| Crystal | Symmetry | System | Method | Work function [eV] |
|---|---|---|---|---|
| orthorhombic InFeRu intermetallic | No. 74 | (011) facet | ML-r2SCAN meta-GGA | 4.18 |